A fitted model's guesses for known or invented materials (not first-principles results):

Calculations on BaTaB2O6 in R-3 with ML-r²SCAN yield a minimum lattice thermal conductivity of 1.05 W/(m K).

Calculations on LaPd2 intermetallic in Fd-3m with ML-r²SCAN (remark: probably metallic, and in good metals electrons carry most of the heat) yield a minimum lattice thermal conductivity of 0.590 W/(m K).

Calculations on the barium lanthanum oxide BaLa2O4 in Fd-3m with ML-r²SCAN yield a minimum lattice thermal conductivity of 0.681 W/(m K).

Calculations on PdPt2Ga2 intermetallic in R-3m with ML-r²SCAN (remark: probably metallic, and in good metals electrons carry most of the heat) yield a minimum lattice thermal conductivity of 0.744 W/(m K).

Calculations on RaNiTe2 in P4/nmm with ML-r²SCAN (remark: probably metallic, and in good metals electrons carry most of the heat) yield a minimum lattice thermal conductivity of 0.346 W/(m K).

With ML-r²SCAN, we obtain for Gd2CoGa8 intermetallic in Pbcn (remark: probably metallic, and in good metals electrons carry most of the heat) a minimum lattice thermal conductivity of 0.796 W/(m K).

With ML-r²SCAN, we obtain for CeAsO4Br in Pnma a minimum lattice thermal conductivity of 0.782 W/(m K).

Calculations on shandite-type Pb2Rh3S2 with ML-r²SCAN (remark: probably metallic, and in good metals electrons carry most of the heat) yield a minimum lattice thermal conductivity of 0.644 W/(m K).

Calculations on TaMo12OsRh10 intermetallic in Amm2 with ML-r²SCAN (remark: probably metallic, and in good metals electrons carry most of the heat) yield a minimum lattice thermal conductivity of 1.23 W/(m K).

Calculations on CuMn3Sb4Se2 in Cc with ML-r²SCAN+rVV10 (remark: probably metallic, and in good metals electrons carry most of the heat) yield a minimum lattice thermal conductivity of 0.484 W/(m K).

Calculations on the lithium manganese telluride Li6MnTe2 in P-62m with ML-r²SCAN+rVV10 yield a minimum lattice thermal conductivity of 0.658 W/(m K).

Calculations on Ta4Nb3Rh intermetallic in P4/mmm with ML-r²SCAN (remark: probably metallic, and in good metals electrons carry most of the heat) yield a minimum lattice thermal conductivity of 0.734 W/(m K).

Calculations on ZrTe2O6 in P2_1/c with ML-r²SCAN yield a minimum lattice thermal conductivity of 0.633 W/(m K).

Calculations on HfZn2In intermetallic in Fm-3m with ML-r²SCAN (remark: probably metallic, and in good metals electrons carry most of the heat) yield a minimum lattice thermal conductivity of 0.722 W/(m K).

With ML-r²SCAN, we obtain for Fe4AgAl intermetallic in Pmmm (remark: probably metallic, and in good metals electrons carry most of the heat) a minimum lattice thermal conductivity of 1.05 W/(m K).

Calculations on Ti7Sn4 intermetallic in R-3m with ML-r²SCAN (remark: probably metallic, and in good metals electrons carry most of the heat) yield a minimum lattice thermal conductivity of 0.819 W/(m K).

Calculations on the indium molybdenum nitride InMo3N5 in Cmcm with ML-r²SCAN (remark: probably metallic, and in good metals electrons carry most of the heat) yield a minimum lattice thermal conductivity of 1.62 W/(m K).

Calculations on CaPdRh intermetallic in Imma with ML-r²SCAN (remark: probably metallic, and in good metals electrons carry most of the heat) yield a minimum lattice thermal conductivity of 0.818 W/(m K).

With ML-r²SCAN, we obtain for Ho2TaIn2 intermetallic in C2/m (remark: probably metallic, and in good metals electrons carry most of the heat) a minimum lattice thermal conductivity of 0.481 W/(m K).

Calculations on YCoIn6 intermetallic in P4/mmm with ML-r²SCAN (remark: probably metallic, and in good metals electrons carry most of the heat) yield a minimum lattice thermal conductivity of 0.517 W/(m K).

With ML-r²SCAN+rVV10, we obtain for the sodium calcium bismuth antimonide NaCaBiSb2 in Cmc2_1 a minimum lattice thermal conductivity of 0.367 W/(m K).

With ML-r²SCAN, we obtain for Ho2Ni2Pb intermetallic in Cmmm (remark: probably metallic, and in good metals electrons carry most of the heat) a minimum lattice thermal conductivity of 0.512 W/(m K).

With ML-r²SCAN, we obtain for Lu3GeSi4 in Imma (remark: probably metallic, and in good metals electrons carry most of the heat) a minimum lattice thermal conductivity of 0.806 W/(m K).

Calculations on La2Co2Al intermetallic in Cmmm with ML-r²SCAN (remark: probably metallic, and in good metals electrons carry most of the heat) yield a minimum lattice thermal conductivity of 0.566 W/(m K).

With ML-r²SCAN, we obtain for Ir3Zn7 intermetallic in C2/m (remark: probably metallic, and in good metals electrons carry most of the heat) a minimum lattice thermal conductivity of 0.88 W/(m K).

Calculations on ordered InGa0.5Al0.5S3 in C2/c with ML-r²SCAN yield a minimum lattice thermal conductivity of 0.609 W/(m K).

Calculations on Ca5AuPt2 intermetallic in I4/mcm with ML-r²SCAN (remark: probably metallic, and in good metals electrons carry most of the heat) yield a minimum lattice thermal conductivity of 0.425 W/(m K).

With ML-r²SCAN, we obtain for the strontium calcium vanadium oxide Sr2CaV2O8 in R-3m a minimum lattice thermal conductivity of 1.15 W/(m K).

Calculations on InNbTe2O8 in P21/c with ML-r²SCAN+rVV10 yield a minimum lattice thermal conductivity of 0.93 W/(m K).

With ML-r²SCAN, we obtain for Y2PdNi2 intermetallic in Amm2 (remark: probably metallic, and in good metals electrons carry most of the heat) a minimum lattice thermal conductivity of 0.640 W/(m K).

Calculations on the tin gallium oxide Sn7Ga3O15 in P1 with ML-r²SCAN yield a minimum lattice thermal conductivity of 0.99 W/(m K).

Calculations on Bi2La2ScO4Lu2 in I4/mmm with ML-r²SCAN+rVV10 (remark: probably metallic, and in good metals electrons carry most of the heat) yield a minimum lattice thermal conductivity of 0.650 W/(m K).